Surrogate-model predictions

Q: What does ML-predicted HSE06 give for the Co-Nb pair (Co_i–Nb_Hf) in monoclinic hafnium dioxide (remark: shallow levels aren't counted)?
A: The trap level E_t − E_v (2-/-) is 5.27 eV.